Estimates for ideal, clean interfaces

We ran ML-r2SCAN+rVV10 on P63/mcm Zr5Si3(10-10) on Fd-3m TiW(110) [bcc (110)] and found that its work of separation is 4.66 J/m².
We ran ML-r2SCAN+rVV10 on ThIr5(0001) (P6/mmm)/discandium carbide (0001) (P-3m1) and found that its work of separation is 4.65 J/m².
We ran ML-r2SCAN+rVV10 on P6/mmm ThIr5(10-10) on P42/nmc HfO2(100) (remark: this method failed a lab check: work of separation) and found that its work of separation is 2.32 J/m².
When gallium fluoride (01-12) (R-3c)/beryllium silicon nitride (010) (Pna21) is calculated with ML-r2SCAN+rVV10, the work of separation is 1.58 J/m².
When lanthanum(111) on top of titanium disilicide (111) (C54 structure) is calculated with ML-r2SCAN+rVV10 (remark: this method has passed no lab check, and failed one on pairs that react), the work of separation is 2.62 J/m².
When Cmcm YGe(010) on I-42d CdSnP2(110) is calculated with ML-r2SCAN+rVV10 (remark: this method failed a lab check: work of separation), the work of separation is 1.72 J/m².
When technetium(0001) (P63/mmc)/silver metasilicate (001) (P212121) is calculated with ML-r2SCAN+rVV10 (remark: this method failed a lab check: work of separation), the work of separation is 2.55 J/m².
We ran ML-r2SCAN+rVV10 on indium arsenide (110) (F-43m)/barium metaniobate (010) (C2221) and found that its work of separation is 0.62 J/m².